Machine-learning estimates, not calculations

When Cmcm HfSi2(001) on I4/mcm Mo5Ge3(101) is calculated with ML-r²SCAN+rVV10, the W_sep is 3.3 J m⁻².
We ran ML-r²SCAN+rVV10 on a cobalt(II,III) oxide (111)/disilicon dinitride oxide (100) stack and found that its W_sep is 2 J m⁻².
When a nickel ditelluride (0001)/sodium chloride (110) stack is calculated with ML-r²SCAN+rVV10 (remark: this method failed a lab check: work of separation), the W_sep is 0.2 J m⁻².
We ran ML-r²SCAN+rVV10 on a phosphorus(010)/beryllium oxide (10-10) stack and found that its W_sep is 0.4 J m⁻².
When a Ti3O(0001)/chromium aluminum carbide (0001) stack is calculated with ML-r²SCAN+rVV10, the W_sep is 5.8 J m⁻².
When P-3m1 Ta2C(0001) on P213 CoSi(100) is calculated with ML-r²SCAN+rVV10, the W_sep is 4.8 J m⁻².
When Pa-3 PdAs2(100) on P63mc InN(11-20) is calculated with ML-r²SCAN+rVV10 (remark: this method failed a lab check: work of separation), the W_sep is 2.3 J m⁻².
We ran ML-r²SCAN+rVV10 on a calcium fluoride (111)/potassium sulfide (111) stack and found that its W_sep is 0.2 J m⁻².
We ran ML-r²SCAN+rVV10 on a dihafnium silicide (211)/vanadium(110) stack and found that its W_sep is 4.3 J m⁻².
When a SrHg(110)/chromium(100) stack is calculated with ML-r²SCAN+rVV10, the W_sep is 1.6 J m⁻².
We ran ML-r²SCAN+rVV10 on P-421m BaSe3(100) on R-3m SnSb2Te4(0001) and found that its W_sep is 0.3 J m⁻².
We ran ML-r²SCAN+rVV10 on a TbZn(100)/iron monosilicide (100) stack (remark: this method failed a lab check: work of separation) and found that its W_sep is 3.5 J m⁻².
We ran ML-r²SCAN+rVV10 on a fcc cobalt(111)/scandium monosulfide (100) stack and found that its W_sep is 2 J m⁻².
When P-3m1 Ti2O(0001) on Fm-3m Cu(100) is calculated with ML-r²SCAN+rVV10, the W_sep is 4.2 J m⁻².
We ran ML-r²SCAN+rVV10 on P-3m1 Ag2F(01-11) on Pm-3m HfRu(100) and found that its W_sep is 3.8 J m⁻².
We ran ML-r²SCAN+rVV10 on a zirconium dodecaboride (100)/Ta2Se(001) stack and found that its W_sep is 0.6 J m⁻².
When a Ru5Si3(110)/Co2AlSi2(11-20) stack is calculated with ML-r²SCAN+rVV10, the W_sep is 3.9 J m⁻².
When ruthenium(0001) deposited on diniobium carbide (01−12) is calculated with ML-r²SCAN+rVV10 (remark: this method has passed no lab check, and failed one on pairs that react), the W_sep is 4.3 J m⁻².
We ran ML-r²SCAN+rVV10 on an Ir2Si(001)/Ba2ZnN2(001) stack (remark: this method failed a lab check: work of separation) and found that its W_sep is 2.1 J m⁻².
When an AlB2-type yttrium disilicide (11-20)/tantalum(111) stack is calculated with ML-r²SCAN+rVV10, the W_sep is 3.4 J m⁻².
When I4/mmm In(101) on Pm-3m ZrRu(110) is calculated with ML-r²SCAN+rVV10, the W_sep is 2.5 J m⁻².
When I4/mmm In(101) on R-3m RbLuS2(0001) is calculated with ML-r²SCAN+rVV10 (remark: this method failed a lab check: work of separation), the W_sep is 0.3 J m⁻².
We ran ML-r²SCAN+rVV10 on P6/mmm BaAg5(10-10) on P63/mmc Dy(10-11) and found that its W_sep is 2.2 J m⁻².
When a neodymium oxytelluride (103)/aluminum antimonide (110) stack is calculated with ML-r²SCAN+rVV10, the W_sep is 0.8 J m⁻².
When a scandium digermanide (010)/silicon disulfide (010) stack is calculated with ML-r²SCAN+rVV10 (remark: this method failed a lab check: work of separation), the W_sep is 0.7 J m⁻².
When a TiRu(100)/ruthenium diarsenide (010) stack is calculated with ML-r²SCAN+rVV10 (remark: this method failed a lab check: work of separation), the W_sep is 3.4 J m⁻².
When a ScPd3(100)/gold(110) stack is calculated with ML-r²SCAN+rVV10, the W_sep is 3.5 J m⁻².
We ran ML-r²SCAN+rVV10 on an YCu5(0001)/lanthanum hexaboride (111) stack and found that its W_sep is 2.6 J m⁻².
When Cmc21 WP2(010) on Fm-3m Cu(110) is calculated with ML-r²SCAN+rVV10, the W_sep is 2.2 J m⁻².
When a lead zirconate (001)/SnF3(100) stack is calculated with ML-r²SCAN+rVV10, the W_sep is 1 J m⁻².
When a palladium(111)/Ca3SnO(100) stack is calculated with ML-r²SCAN+rVV10 (remark: this method failed a lab check: work of separation), the W_sep is 1.8 J m⁻².
We ran ML-r²SCAN+rVV10 on R-3m NaInS2(10-14) on I41/a SrMoO4(001) and found that its W_sep is 0.7 J m⁻².